Y<sub>2</sub>TiO<sub>5</sub> (P4<sub>2</sub>, no. 77); ML-DFT-HSE06; predicted E<sub>g</sub>: 4.99 eV
Mn<sub>7</sub>GaN<sub>2</sub> (Pbcn, no. 60); ML-DFT-r2SCAN; predicted E<sub>g</sub>: 0.00 eV
amorphous Al<sub>0.59</sub>Hf<sub>0.21</sub>Si<sub>0.2</sub>O<sub>1.261</sub>N<sub>0.296</sub>; ML-r²SCAN+rVV10 (remark: a learned potential made the glass); density: 4.69 g/cm³
RbTiF5 (Cccm); ML-DFT-HSE06; predicted E<sub>g</sub>: 6.43 eV
InMoO<sub>4</sub>F(20-1) surface (C2/m, no. 12), from the bulk band edges; ML-DFT-r2SCAN; ionization potential: 9.35 eV
Ca<sub>2</sub>ZrSnN<sub>4</sub>(10-2) surface (P2/m, no. 10); ML-DFT-r2SCAN; specific surface energy: 1.01 J/m^2
Rb<sub>4</sub>ThMo<sub>4</sub>O<sub>16</sub> (C2/c, no. 15), rubidium vacancy, at the chemical potential limit most favorable to the defect; ML-r²SCAN with HSE06 band edges (remark: further charges may be stable); defect formation energy at mid-gap: 0.78 eV
MgO(100) [Fm-3m]/TbN(100) [Fm-3m] heterostructure, fit 2; ML-r²SCAN+rVV10 with HSE06 band edges (remark: 4f levels left out); valence band offset (MgO relative to TbN): -2.82 eV